Estimates for ideal, clean interfaces

{"compound": "TiO2(101) [P42/mnm] with a Nb3B2(111) overlayer", "method": "estimated r²SCAN+rVV10", "remark": "this method failed a lab check: work of separation", "work of separation [J/m²]": 3.15}
{"compound": "tetragonal BaTiO3(110) with a Pd4S(100) overlayer", "method": "estimated r²SCAN+rVV10", "remark": "this method failed a lab check: work of separation", "work of separation [J/m²]": 1.25}
{"compound": "ScPt3(110) with a Ta5Si3(110) overlayer", "method": "estimated r²SCAN+rVV10", "work of separation [J/m²]": 4.78}
{"compound": "YZn(110) with a TaSe3(10-2) overlayer", "method": "estimated r²SCAN+rVV10", "work of separation [J/m²]": 1.93}
{"compound": "Ca(001) on MoC(10−10) (tungsten carbide structure)", "method": "estimated r²SCAN+rVV10", "remark": "this method has passed no lab check, and failed one on pairs that react", "work of separation [J/m²]": 2.77}
{"compound": "Cd(0001)/Ta2C(0001)", "method": "estimated r²SCAN+rVV10", "remark": "this method has passed no lab check, and failed one on pairs that react", "work of separation [J/m²]": 2.83}
{"compound": "Nb2Se(100) with a LaMg3(111) overlayer", "method": "estimated r²SCAN+rVV10", "work of separation [J/m²]": 1.72}
{"compound": "SiC(111)B [F-43m] with a TbMg(111) overlayer", "method": "estimated r²SCAN+rVV10", "remark": "this method failed a lab check: work of separation", "work of separation [J/m²]": 3.72}
{"compound": "WS2(0001) with a TaTe2(20-1) overlayer", "method": "estimated r²SCAN+rVV10", "remark": "this method failed a lab check: work of separation", "work of separation [J/m²]": 0.27}
{"compound": "CuAlS2(101) with a Cu(111) overlayer", "method": "estimated r²SCAN+rVV10", "remark": "this method failed a lab check: work of separation", "work of separation [J/m²]": 1.23}
{"compound": "Ta2O5(110) with a NbB2(0001) overlayer", "method": "estimated r²SCAN+rVV10", "remark": "this method failed a lab check: work of separation", "work of separation [J/m²]": 2.31}
{"compound": "I-43d Bi4Si3O12(110) on Fm-3m Cs2ZrCl6(110)", "method": "estimated r²SCAN+rVV10", "work of separation [J/m²]": 0.24}
{"compound": "C2/c BiVO4(010) on P42/nmc ZrO2(001)", "method": "estimated r²SCAN+rVV10", "work of separation [J/m²]": 2.12}
{"compound": "Co2MnGa(100) with a WN(10-10) overlayer", "method": "estimated r²SCAN+rVV10", "work of separation [J/m²]": 3.83}
{"compound": "Y2BiO2(101) with a LaH2(111) overlayer", "method": "estimated r²SCAN+rVV10", "work of separation [J/m²]": 1.66}
{"compound": "SrMg2As2(0001) with a ZrTe2(0001) overlayer", "method": "estimated r²SCAN+rVV10", "remark": "this method failed a lab check: work of separation", "work of separation [J/m²]": 0.46}
{"compound": "Pb(001)/N-terminated Ta2N(11−21)", "method": "estimated r²SCAN+rVV10", "remark": "this method has passed no lab check, and failed one on pairs that react", "work of separation [J/m²]": 0.96}
{"compound": "Fm-3m ScSe(100) on Pm-3m PdCu3(111)", "method": "estimated r²SCAN+rVV10", "work of separation [J/m²]": 1.91}
{"compound": "I4/mcm Zr2Si(001) on P-4m2 InGaSb2(100) [zincblende (110)]", "method": "estimated r²SCAN+rVV10", "remark": "this method failed a lab check: work of separation", "work of separation [J/m²]": 2.34}
{"compound": "Cs2P3(111) with a CaO(100) overlayer", "method": "estimated r²SCAN+rVV10", "work of separation [J/m²]": 0.3}
{"compound": "Rb2Se3(110) with a Fe2B(101) overlayer", "method": "estimated r²SCAN+rVV10", "remark": "this method failed a lab check: work of separation", "work of separation [J/m²]": 1.03}
{"compound": "Ti2InN(0001) with a PdCoO2(0001) overlayer", "method": "estimated r²SCAN+rVV10", "work of separation [J/m²]": 6.81}
{"compound": "HfB2(11-20) with a Ta2C(01-11) overlayer", "method": "estimated r²SCAN+rVV10", "work of separation [J/m²]": 4.39}
{"compound": "orthorhombic SrZrO3(010) with a TaN(10-10) [P-6m2] overlayer", "method": "estimated r²SCAN+rVV10", "remark": "this method failed a lab check: work of separation", "work of separation [J/m²]": 1.87}